Estimates, from a fitted model

Columns: ML-estimated formation energy [eV/atom]; ML-estimated incompressibility [GPa]; ML-estimated Young's modulus [GPa]
Tb2NbCrI6O22 -1.37 46.3 66
InPd3 -0.48 157 143
YI3O12 -0.76 48.4 67
CsGaBr4 -1.50 10.2 13.3
YPrO3 -3.84 149 179
EuBr3 -2.03 23.8 28.8
LiPrGdSbO6 -2.92 128 158
ZrBr4 -1.58 10.6 16.0
Ba6ZnH12Cl2 (space group C2/m) -0.92 30.3 46.5
ZnPRu -0.47 148 195
CsBi2Pt -0.42 35.0 36.0
Re3P (space group P-6m2) -0.22 326 393
GaAuCl6 -0.82 10.7 14.9
YPd -0.86 92 85
NaZnN -0.23 80 128
Rb2SeS4 -0.71 14.7 20.7
HS -0.12 7.8 12.7
CuBr2O6 (space group Pmn21) -0.16 23.4 39.0
Ho2GeO5 (space group P2_1/c) -3.28 107 143
RhNbS4 -0.85 57 79
NaBiSi2O6 (space group C2/c) -2.49 67 100
Cs2SrO2 -1.94 33.6 35.7
La4Nb2Se2O17 -2.82 110 119
Zr3As2O11 -2.84 150 193